Estimates, from a fitted model

For each compound: ML-estimated T_m [K]; ML-estimated Debye temperature θ_D [K]
Nd6Cd(GeSe7)2 is 1439 229
Cl2Ge is 415 184
Sb15Te22 (C2/m) is 851 156
AsSbSi is 959 283
Pt3P2Se2 is 1095 178
MoFe is 1797 427
CeFe3Si is 1546 329
SrLi2 is 547 197
InZn is 472 166
BaGa2GeTe6 (R3) is 1006 169
Hf9Mo4Ni0.94Co0.06O0.84 is 1923 245
Li6LuP2RhO11 is 1376 511
LuC is 2609 386
Tb0.02Gd0.98Au is 1807 180
GeCu8N6 is 1159 342
V5Hg3 is 1446 266
Ni2Sn9 is 704 229
Bi6F7 is 694 161
GdTe2 is 1650 203
Tl2ScI2Cl3 is 824 126
Rb5LaTeBr12 is 809 128
VSiRh is 1966 502
Si2Rh is 1582 391
CrPtO is 1789 302
SmAl7In3 is 991 291
Cs2LuCl5 is 1070 151
GdRhO3 is 2019 414
CuGe2 is 744 321
H4Ru is 572 483
AgGaS0.18Se1.82 is 1109 204
Sc(InS2)3 is 1354 279
Fe2Se3 is 1050 214